None of the values below was calculated or measured; each is a machine-learned estimate of what the named method would yield. Some random noise has been added.

Going by ML-predicted HSE06 hybrid DFT, the pairing energy for neutral pair from neutral constituents (energy released on pairing) for the Nb–Cr complex (Nbᵢ–Cr_Si) in zinc-blende SiGe (atomically ordered alloy) should be 2.4 eV.
As for a complex of one vacancy and one Mg and one Zn on adjoining lattice sites in Ge, the total binding energy (fully separated minus clustered, neutral charge states throughout) with ML-predicted HSE06 hybrid DFT comes out at about 2.64 eV.
Evaluating the binding energy (positive if they attract) (between neutral defects) for Cu on Ge's site next to Ni on Ge's site in diamond-cubic Ge (Fd-3m) with ML-predicted HSE06 hybrid DFT gives about -0.2 eV.
For Au(Si)–Ca(Si) in Si, the binding energy (positive if they attract) (between neutral defects) expected from ML-predicted HSE06 hybrid DFT is about 1.5 eV.
In ML-predicted HSE06 hybrid DFT, the binding energy (positive if they attract) (between neutral defects) associated with Ca on Ge's site next to interstitial N in zinc-blende SiGe (F-43m, an ordered alloy) is about 2.9 eV.
Turning to a Ga dopant on a Ge site next to a Sr dopant on a Si site (Ga(Ge)–Sr(Si)) in zinc-blende Si0.5Ge0.5 (alloy in an ordered configuration), the ML-predicted HSE06 hybrid DFT binding energy (positive if they attract) (between neutral defects) amounts to 1.01 eV.
The ML-predicted HSE06 hybrid DFT data give the complex binding energy (energy cost of separating the pair) for neutral pair from neutral constituents for the aluminum interstitial next to a substitutional silicon dopant in α-germanium as 0.2 eV.
Note on the Bi2GeV complex in diamond cubic silicon: total binding energy (fully separated minus clustered, neutral charge states throughout) with ML-predicted HSE06 hybrid DFT is 3.8 eV.
The ML-predicted HSE06 hybrid DFT number for the E_b (energy cost of separating the pair) for neutral pair from neutral constituents of substitutional Pd on the Si site neighboring substitutional Pd on the Si site in zinc-blende Si0.5Ge0.5 (alloy with ordered site occupancy) is about 0.56 eV.
For a vacant site bordered by two B and one P in substitutional positions in diamond-cubic Ge (Fd-3m), the total binding energy (neutral cluster relative to all its separate neutral parts, positive if bound) at the ML-predicted HSE06 hybrid DFT level of theory is 1.3 eV.
